Surrogate-model predictions

monoclinic Pt<sub>3</sub>Si(10-1)/rhombohedral Bi(01-12) stack by ML-predicted r²SCAN+rVV10 => work of separation 1.7 J/m2
Li(110)/LaInO<sub>3</sub>(100) stack by ML-predicted r²SCAN+rVV10 (remark: this method failed a lab check: a work of adhesion's change between two substrates) => work of separation 2 J/m2
CaCu5-type ThIr<sub>5</sub>(10-10)/hexagonal Ho(0001) stack by ML-predicted r²SCAN+rVV10 => work of separation 4.5 J/m2
bcc Nb(100)/tetragonal Ag<sub>2</sub>BaGeS<sub>4</sub>(001) stack by ML-predicted r²SCAN+rVV10 (remark: this method failed a lab check: work of separation) => work of separation 3 J/m2
tetragonal TaP(001)/cubic AlP(100) stack by ML-predicted r²SCAN+rVV10 (remark: this method failed a lab check: work of separation) => work of separation 3.1 J/m2
AlB2-type ThNi<sub>2</sub>(10-10)/tetragonal AgInS<sub>2</sub>(110) stack by ML-predicted r²SCAN+rVV10 (remark: this method failed a lab check: work of separation) => work of separation 2.2 J/m2
C49 ZrSi<sub>2</sub>(010)/cubic YMg(100) stack by ML-predicted r²SCAN+rVV10 => work of separation 3.8 J/m2
orthorhombic Cu<sub>3</sub>Sn(100)/cubic ScSb(100) stack by ML-predicted r²SCAN+rVV10 => work of separation 1.3 J/m2